Machine-learning estimates, not calculations

* P4₂/ncm AuBr (001)/P-3m1 La₂O₂S (0001) junction: ML-estimated r2SCAN+rVV10 work of separation 0.24 J m-2
* C2/m BiSe₂ (100)/Fm-3m BaF₂ (110) junction: ML-estimated r2SCAN+rVV10 work of separation 0.46 J m-2
* P4/nmm AgLaOS (102)/P4mm BaTiO₃ (100) junction: ML-estimated r2SCAN+rVV10 work of separation 1.57 J m-2
* Pm-3m MgAu (100)/Ia-3 Lu₂O₃ (100) junction: ML-estimated r2SCAN+rVV10 (remark: this method failed a lab check: work of separation) work of separation 1.35 J m-2
* Fm-3m HoTe(100) on Pm-3m KMgF3(100): ML-estimated r2SCAN+rVV10 (remark: this method failed a lab check: work of separation) work of separation 0.5 J m-2
* Pm-3n Mo₃Ge (110)/I4/m Nb₅Se₄ (100) junction: ML-estimated r2SCAN+rVV10 work of separation 2.55 J m-2
* P4/mcc NbTe4(110) on I-42d AgInSe2(101): ML-estimated r2SCAN+rVV10 (remark: this method failed a lab check: work of separation) work of separation 0.31 J m-2
* P2₁3 PtAl (111)/R-3m Bi₂Te₃ (0001) junction: ML-estimated r2SCAN+rVV10 (remark: this method failed a lab check: work of separation) work of separation 1.11 J m-2
* Pm-3m HoRh(111) on R-3m PdCoO2(0001): ML-estimated r2SCAN+rVV10 work of separation 4.57 J m-2
* P6₂22 NbGe₂ (0001)/Pm-3n Nb₃Au (111) junction: ML-estimated r2SCAN+rVV10 work of separation 3.74 J m-2
* Li(110) on Sr-ended SrVO3(001) (cubic perovskite structure): ML-estimated r2SCAN+rVV10 (remark: this method has passed no lab check, and failed one on pairs that react) work of separation 0.9 J m-2
* P-3m1 Ta₂C (0001)/Fm-3m K₂O (111) junction: ML-estimated r2SCAN+rVV10 (remark: this method failed a lab check: work of separation) work of separation 0.66 J m-2